Estimates for ideal, clean interfaces

Fd-3m NdPt2(110) on P-4m2 AlInP2(112) [zincblende (110)]
functional: ML-estimated r2SCAN+rVV10
remark: this method failed a lab check: work of separation
work of separation W_sep: 2.24 J m-2

bcc Cs(111)/hexagonal CdS(0001)A junction
functional: ML-estimated r2SCAN+rVV10
remark: this method failed a lab check: work of separation
work of separation W_sep: 1.08 J m-2

hexagonal Mn5Ge3(10-10)/cubic PbSe(110) junction
functional: ML-estimated r2SCAN+rVV10
remark: this method failed a lab check: work of separation
work of separation W_sep: 1.03 J m-2

CsCl-type TbMg(111)/cubic Laves phase ZrW2(111) junction
functional: ML-estimated r2SCAN+rVV10
work of separation W_sep: 3.93 J m-2

hexagonal WN(10-10)/1:2 ordered perovskite Ba3MgNb2O9(01-11) junction
functional: ML-estimated r2SCAN+rVV10
remark: this method failed a lab check: work of separation
work of separation W_sep: 1.64 J m-2

cubic Sc3InN(100)/cubic PtSn2(110) junction
functional: ML-estimated r2SCAN+rVV10
work of separation W_sep: 2.03 J m-2

I4/mmm Ca4Bi2O(001) on Immm Li2PdO2(001)
functional: ML-estimated r2SCAN+rVV10
work of separation W_sep: 0.71 J m-2

face-centered cubic Au(100)/rhombohedral B13C2(01-12) junction
functional: ML-estimated r2SCAN+rVV10
work of separation W_sep: 2.85 J m-2

tetragonal TiAl3(112)/rhombohedral AgInO2(11-20) junction
functional: ML-estimated r2SCAN+rVV10
remark: this method failed a lab check: work of separation
work of separation W_sep: 2.4 J m-2

hexagonal ZrNi3(10-10)/orthorhombic TiGe2(010) junction
functional: ML-estimated r2SCAN+rVV10
work of separation W_sep: 3.44 J m-2

orthorhombic PtGe2(101)/cubic NbO(100) junction
functional: ML-estimated r2SCAN+rVV10
work of separation W_sep: 2.94 J m-2

hexagonal YSi2(11-20)/cubic BN(110) junction
functional: ML-estimated r2SCAN+rVV10
remark: this method failed a lab check: work of separation
work of separation W_sep: 0.92 J m-2